Task: estimate the ML model of a dielectric-dependent hybrid + SOC result for the β-(InxGa1−x)2O3 (x = 0.125)–β-Al1.25In0.5Ga0.25O3 heterointerface on a (−201) β-Al0.25Ga1.75O3 substrate (remark: this method failed a lab check).
Answer: hole barrier from the first layer into the second layer 0.04 eV

Task: estimate the ML-r²SCAN+rVV10 result for a neutral vacant Te site (Va_Te) in CsLa5Ge2Te4 [#164] (at the Te-rich extreme).
Answer: formation energy E_f 4.08 eV